Neural-network predictions for possibly hypothetical materials (not first-principles results)

Calculations on Ge<sub>16</sub>H<sub>20</sub>MgO<sub>10</sub> (P-1) with ML-r2SCAN+rVV10 yield a C<sub>44</sub> of 10.3 GPa.
Calculations on AlNi<sub>5</sub> (P222<sub>1</sub>) with ML-r²SCAN yield a C<sub>44</sub> of 110.5 GPa.
Calculations on CaFe2O4-type BaLa<sub>2</sub>O<sub>4</sub> with ML-r²SCAN yield a C<sub>44</sub> of 42.1 GPa.
With ML-r2SCAN+rVV10, we obtain for AuBa<sub>3</sub>I<sub>5</sub> (P-6m2) a C<sub>44</sub> of 10.8 GPa.
Calculations on InLa<sub>2</sub>Sc<sub>3</sub>Si<sub>4</sub> (R-3m) with ML-r²SCAN yield a C<sub>44</sub> of 43.1 GPa.
With ML-r²SCAN, we obtain for Ag<sub>2</sub>O<sub>4</sub>Te (Fd-3m) a C<sub>44</sub> of 15.3 GPa.
Calculations on CaIr (Pm-3m) with ML-r²SCAN yield a C<sub>44</sub> of 40.1 GPa.
Calculations on Ag<sub>2</sub>Al<sub>2</sub>Au<sub>4</sub>InMg<sub>9</sub> (Pmm2) with ML-r²SCAN yield a C<sub>44</sub> of 34.0 GPa.